formula	symmetry	system	theory	remark	result
ZnBa2Sb2	Ibam	substitutional vanadium impurity at the zinc site	ML-r²SCAN+rVV10 with HSE06 band edges	further charges may be stable	transition level above valence band (+1/0) 0.37 eV
Mn3La2CaO9	P-3c1	-	ML-DFT-HSE06	-	predicted band gap 0.00 eV
InGaP2	R3m	Mg on In's site	ML-DFT-HSE06	further charges may be stable	transition level above valence band (0/-1) 0.04 eV
CdRaSiTe4	Ama2	neutral radium vacancy (VRa), Ra-rich	ML-r²SCAN+rVV10	-	defect formation energy 6.18 eV
Mn	I-43m	dilute Mg dopant	ML-DFT-r2SCAN	-	heat of solution from its element 0.16 eV
melt-quenched amorphous Ge22Sb18Te27Se33 (at.%)	-	-	ML-DFT-HSE06	a learned potential made the glass	predicted gap without tail states 1.62 eV
Bi2Se2S	R3m	C on Bi's site	ML-r²SCAN+rVV10 with HSE06 band edges	further charges may be stable	transition level above valence band (0/-1) 0.40 eV
Ti4Sr3BaO12	Im-3m	-	ML-r²SCAN+rVV10	-	hole mass 1.92 m_e
ZnSe(110) (F-43m) deposited on GaSb(110) (F-43m)	-	-	ML-r²SCAN+rVV10	this method failed a lab check	work of separation 0.57 J/m²
a-Ni61Ta15B24 (at.%)	-	-	ML-DFT-r2SCAN	a learned potential made the glass	formation energy -0.21 eV/atom
MgB2(10-10) (P6/mmm)/GeO2(110) (P4_2/mnm) interface	-	-	ML-r²SCAN+rVV10 with HSE06 band edges	this method failed a lab check	electron barrier 0.20 eV
Pt2NiBa6	C2/m	-	ML-r²SCAN+rVV10	-	shear modulus 6.6 GPa